Estimated by a model fitted to DFT

ML-HSE06 predicts that a complex of interstitial Be and an extra, interstitial In atom in InGaZnO4 (space group P2/m) (an ordered alloy) has a binding energy (positive if they attract) (Be_i(+2) + In_i(+1) → Be_i–In_i(+3)) of -0.56 eV.
surrogate HSE06 gives fluorine substituting for carbon beside silver at a silicon site in 4H-SiC a binding energy (positive if they attract) (Ag_Si(-2) + F_C(+1) → Ag_Si–F_C(-1)) of 3.6 eV.
ML-estimated HSE06 gives a nearest-neighbor pair of antimony replacing a silicon atom and aluminum replacing a silicon atom in alpha-quartz SiO2 (remark: shallow levels aren't counted) a thermodynamic charge transition level (+1/0) from the valence band of 0.49 eV.
ML-estimated HSE06 gives the Li_Hf-Sc_Hf pair in monoclinic HfO2 (space group P21/c) (remark: shallow levels aren't counted) a position of the -1/-2 level above the VBM of 1.42 eV.
estimated HSE06 predicts that Be on Ge's site next to interstitial K in rutile GeO2 has a binding energy for E_F pinned at the valence band's top of 0.63 eV.
ML-HSE06 predicts that the interstitial Cr atom [+2] in Al2O3 (θ-phase) has a migration barrier of 0.73 eV.
surrogate HSE06 gives the K_Y-Ti_Y pair in bixbyite Y2O3 a complex binding energy for total charge -2 of 0.42 eV.
ML-HSE06 predicts that the nearest-neighbour pair of the Al_Ga substitutional defect and substitutional Cd on the Ga site in monoclinic Ga2O3 has a binding energy for E_F pinned at the conduction band's bottom of 0.05 eV.
surrogate HSE06 gives the B_Y-V_Y pair, q = -3 in rhombohedral YOF a hopping barrier for long-range diffusion of 2.48 eV.
ML-HSE06 predicts that the Y_Zr-O_i complex in Hf0.5Zr0.5O2 in hafnia's polar orthorhombic form, with Hf and Zr in alternate (001) planes (remark: shallow levels aren't counted) has a ε(+2/+1) measured down from the conduction band edge of 5 eV.
estimated HSE06 predicts that substitutional Li on the La site and substitutional As on the Al site on neighbouring sites in rhombohedral LaAlO3 has a binding energy of the neutral pair of 6.43 eV.
ML-estimated HSE06 gives interstitial Ni adjacent to an interstitial O atom in 2H-MoS2 (space group P63/mmc) (remark: shallow levels aren't counted) a transition level above valence band (+1/0) of 0.7 eV.
ML-predicted r2SCAN predicts that Mg(i)^0 in C (space group Fd-3m) (diamond-cubic) has an activation energy for migration of 2.58 eV.
estimated HSE06 gives an arsenic atom occupying a germanium site next to a nitrogen interstitial in diamond-cubic Ge a binding energy of the +1 complex of 0.23 eV.
estimated HSE06 predicts that the Re_La-Cl_i pair in hexagonal La2O3 (remark: shallow levels aren't counted) has a E(-1/-2) − E_VBM of 4.53 eV.
estimated HSE06 gives Zr at a site normally held by Zn and Lu at a site normally held by Zn on neighbouring sites in zinc-blende ZnS (remark: shallow levels aren't counted) a transition level above valence band (+3/+1) of 1.79 eV.
ML-predicted HSE06 predicts that the As_N-Re_Al complex in wurtzite AlN (space group P63mc) (remark: shallow levels aren't counted) has a ε(+2/+1) above the valence band maximum of 2.22 eV.
estimated HSE06 predicts that the first-neighbour pair formed by the Sc-on-Be substitution and Cr at an interstitial site in wurtzite BeO has a binding energy of the +2 complex of -0.37 eV.
estimated HSE06 gives the Be_Si-Si_i complex in diamond cubic Si (space group Fd-3m) a fixed-charge binding energy for Be_Si(-2) + Si_i(+2) + h⁺ → Be_Si–Si_i(+1) of 3.23 eV.
ML-predicted r2SCAN gives Cl substituting P and migrating via a P vacancy carrying total charge -1 in zinc-blende InP a kinetic barrier to long-range diffusion of 2.3 eV.
ML-estimated HSE06 predicts that Hf on Si's site next to La on Zr's site in ZrSiO4 (space group I41/amd) (remark: shallow levels aren't counted) has a position of the 0/-1 level above the VBM of 0.57 eV.
ML-predicted HSE06 gives a complex of a vacant Ti site and a Na_i interstitial in rutile TiO2 (remark: shallow levels aren't counted) a thermodynamic charge transition level (+1/-1) from the valence band of 1.2 eV.
ML-HSE06 predicts that Ga on Si's site next to Pd on Si's site in zinc-blende SiGe (an ordered alloy) (remark: shallow levels aren't counted) has a (0/-1) level measured from the valence band maximum of 0.37 eV.
surrogate r2SCAN predicts that Cd migration by the interstitial mechanism in MgO (space group Fm-3m) (rock-salt, charge 0) has a migration barrier of 0.82 eV.
ML-r2SCAN predicts that W migration by the interstitial mechanism in SrTiO3 (space group I4/mcm) (tetragonal, charge +2) has an activation energy for migration of 1.92 eV.
ML-HSE06 predicts that the Sn-on-Al substitution immediately neighbouring a single Br atom replacing As in zinc-blende AlAs (remark: shallow levels aren't counted) has a +2/+1 level below the conduction band minimum of 1.31 eV.
ML-r2SCAN predicts that interstitial W with charge +6 in ZrO2 (space group P42/nmc) (tetragonal) has an activation energy for migration of 3.27 eV.
ML-predicted HSE06 predicts that Re migration by the interstitial mechanism in BN (space group P63/mmc) (hexagonal, charge +3) has an activation energy for migration of 0.78 eV.
estimated r2SCAN predicts that the Ge_Zn–V_Zn complex carrying total charge -2 in wurtzite ZnO has a migration barrier of 1.37 eV.